Calculated results with some random noise added

[approximate HSE06] wurtzite GaN, Mn_Ga-V_Ga pair: association energy for Mn_Ga(0) + v_Ga(-1) → Mn_Ga–v_Ga(-1) = 0.94 eV